- La<sub>6</sub>MgNi<sub>2</sub>Ge<sub>3</sub>O<sub>18</sub> (#148), (10-11) face: ML-DFT-r2SCAN ionization potential 4.85 eV
- Sr<sub>7</sub>Zr(BO<sub>3</sub>)<sub>6</sub> (#148), (10-14) face: ML-DFT-r2SCAN ionization potential 4.75 eV
- Ca2GaSnN3 (P21/m), (101) surface: ML-DFT-r2SCAN ionization potential 3.57 eV
- calcium monoselenide (#225), (1 1 1) face: ML-DFT-r2SCAN ionization potential 4.49 eV
- Cs3PdBr5 (P4/mbm), (100) surface: ML-r2SCAN+rVV10 ionization potential 5.37 eV
- ordered NaAlTe<sub>1.5</sub>S<sub>0.5</sub> (#63), (0 1 1) face: ML-r2SCAN+rVV10 ionization potential 5.48 eV
- Li<sub>2</sub>BeCl<sub>4</sub> (#122), (1 0 2) face: ML-r2SCAN+rVV10 ionization potential 7.69 eV
- Ga<sub>4</sub>GeS<sub>4</sub> (#80), (1 2 0) face: ML-DFT-r2SCAN ionization potential 5.86 eV